Calculated results with some random noise added

Zrᵢ migration in AlN (net charge +4) was studied in approximate r2SCAN (remark: In r2SCAN a form with the displaced host atom further from the guest, or the host further rearranged, lies up to 0.6 eV below the lowest compact form), where its (0 0 1) in-plane migration barrier equals 2.28 eV.
Within approximate r2SCAN, Clᵢ migration in α-quartz GeO₂ (singly positive) is found to have a migration energy along [0 0 1] of 0.64 eV.